Estimated by a model fitted to DFT

{"compound": "β-gallia", "system": "diffusion of interstitial nickel, neutral", "method": "surrogate HSE", "migration barrier [eV]": 0.31}